Rough figures, taken from calculations and perturbed at random

## β-Si3N4, nearest-neighbour configuration of Ti occupying one Si site and the Mg_Si substitutional defect
approximate HSE06 results
transition level above valence band (-1/-2): 1.11 eV

## o-HfO2 in Pca21, oxygen vacancy
approximate HSE06 results
energy of the +1/0 transition above the valence band top: 4 eV